Within ML-r²SCAN, Fe₆Mg₂Pd (P6/mmm) is found to have an interband ε2 (2 eV) of 18.